# Output of a DFT surrogate for real and hypothetical materials (not first-principles results)

Calculations on a (013) slab of CaMg<sub>3</sub>Pt [P2<sub>1</sub>/m] with ML-DFT (r2SCAN) yield a work function φ of 3.35 eV. Calculations on the (10-15) surface of Zr4InC2Bi [P-6m2] with ML-DFT (r2SCAN) yield a work function φ of 3.63 eV. Calculations on a (20-1) slab of La<sub>2</sub>Ni<sub>2</sub>Y<sub>3</sub> [C2/m] with ML-DFT (r2SCAN) yield a work function φ of 2.84 eV. Calculations on a (0001) slab of CuDySb [P6<sub>3</sub>/mmc] with ML-DFT (r2SCAN) yield a work function φ of 2.31 eV. With ML-DFT (r2SCAN), we obtain for a (001) slab of Ga<sub>2</sub>HfPdPt [P4/nmm] a work function φ of 4.39 eV. With ML-DFT (r2SCAN), we obtain for a (201) slab of ordered In<sub>0.5</sub>Ga<sub>12.5</sub>N<sub>2</sub> [Pbam] a work function φ of 4.24 eV. Calculations on the (110) surface of Cs4Rb4Po [I4/m] with ML-DFT (r2SCAN) yield a work function φ of 1.86 eV. Calculations on the (0001) surface of Hf2In2C [R-3m] with ML-DFT (r2SCAN) yield a work function φ of 4.12 eV.